At the ML-r²SCAN level, the (101) surface plane of orthorhombic Cr2Pt (space group Pmmm) shows a WF of 4.11 eV.

At the ML-r²SCAN level, the (103) surface plane of orthorhombic Sb3P2S (space group Immm) shows a WF of 4.41 eV.

At the ML-r²SCAN level, the (110) surface plane of tetragonal Sc6Cu2Au (space group I4/mmm) shows a WF of 3.47 eV.

According to ML-r²SCAN, the (130) surface plane of orthorhombic Y3RhO (space group Cmcm) has a WF of 3.15 eV.